Machine-learning estimates, not calculations

compound  functional  interface separation energy [J/m^2]
I-42d ZnCN2(110) on a R-3 CaSnO3(01-12) substrate  ML-r2SCAN+rVV10  0.79